# Machine-learning estimates (not calculations)

* hexagonal La3PdAg2In3 in No. 189: ML-r2SCAN DOS at E_F 0.66 per eV per atom